Within ML-r2SCAN, W2ZnNiC4 (Amm2) is found to have a cohesive energy of 6.3 eV/atom.
Ag2ZnSnTe4 (Pc) was studied in ML-HSE06, where its predicted least direct gap equals 1.0 eV.